Task: estimate the ML-r2SCAN result for Sr4Ag3Zn [Pmm2].
Answer: E_f -0.25 eV/atom

Task: estimate the ML-r2SCAN+rVV10 result for amorphous 92.5SnO2-7.5Ga2O3 (mol%) (remark: a learned potential made the glass).
Answer: formation energy -1.76 eV/atom